Sr₇Cr(BN₃)₆ (space group P1̄); ML-r2SCAN+U; F_vib(100 K): 93.3 meV atom⁻¹